Surrogate-model predictions

## Al(111) [Fm-3m]/YPd3(110) [Pm-3m] interface
surrogate r2SCAN+rVV10 results
work of separation: 3.6 J/m²